Estimates, from a fitted model

Columns: ML-estimated forbidden gap [electron volts]; ML-estimated highest phonon frequency [cm⁻¹]; ML-estimated thermal conductivity [W/m·K]
F-43m Al0.9In0.1As: 2.21 381 18.4
P42/mbc Ti(TeS2)2: 0.68 424 1.23
ErAsS4: 2.37 435 2.23
CsH3(MnO3)2: 1.86 2164 1.74
Cu0.2O4SiZn1.8: 3.96 1044 4.40
InO: 1.75 505 21.2
Ca4Sn3Te9Cl2: 1.05 228 0.56
TiCd0.95Ca0.05O3: 3.50 729 3.04
Zn0.36Hg0.64Se: 0.60 220 0.90
CsPt2Cl5: 2.19 349 1.11
EuI3: 1.71 144 0.95
Tl3TaS3.6O0.4: 2.22 544 0.372
LiBi(BrO3)4: 4.03 884 0.99
Ca13B2As3P3O7: 2.06 996 2.42
As0.03P0.97 (Cmce, no. 64): 0.32 494 19.6
La3W(FSe2)3: 1.32 408 1.06
Na0.425Tl0.075GePb1.75S4: 2.04 421 0.58
Ba1.8Sr0.2SmTaO6: 4.40 812 2.07
EuBiMo2O9: 3.06 932 1.85
Ba4Ge3Br2O9: 4.58 838 1.74
Ni0.99Ga0.01O: 3.83 432 24.4
As2Se5: 1.80 300 1.33
Cu0.68Ag0.15Au0.15InTe2: 0.90 189 1.49
K4Hf3Te14: 0.92 199 0.89
Ni8B5O15F: 3.93 1272 5.7
BiSeCl0.1I0.9: 1.29 204 0.60
K0.94Cs0.06I: 5.94 107 1.80
Cd0.75In2.1Ag0.2Te3.85Se0.15: 0.92 195 0.91
Pt2PbI4: 1.27 175 0.71
K4InI3Br4: 3.20 205 0.444
Sc2NiRuO6: 0.99 679 4.68
AgLaSnS4: 1.94 344 0.79